formula  symmetry  system  method  energy to exchange two nearby atoms [eV]
BaNi$_{2}$As$_{2}$  I4/mmm  interchange of one As atom and one Ni atom, charge: 0  ML-DFT-r2SCAN  2.90
SrZnAsF  P4/nmm  Sr and Zn on each other's sites, charge: 0  ML-DFT-r2SCAN  5.39
TeNi  Pnma  interchange of one Ni atom and one Te atom, charge: 0  ML-DFT-r2SCAN  3.66
LaMg$_{3}$Pd  P2$_{1}$/m  interchange of one Pd atom and one La atom, charge: 0  ML-DFT-r2SCAN  2.27
Pm$_{2}$SiO$_{5}$  Cmc2$_{1}$  interchange of one Pm atom and one Si atom, charge: 0  ML-DFT-r2SCAN  4.63
Sc$_{4}$CoZn$_{3}$  Im$\bar{3}$m  interchange of one Sc atom and one Co atom, charge: 0  ML-DFT-r2SCAN  1.81
K3Pt4Tl4  I-43m  Pt and K on each other's sites, charge: 0  ML-DFT-r2SCAN  2.62
TeSn  P6$_{3}$/mmc  interchange of one Te atom and one Sn atom, charge: 0  ML-DFT-r2SCAN  1.77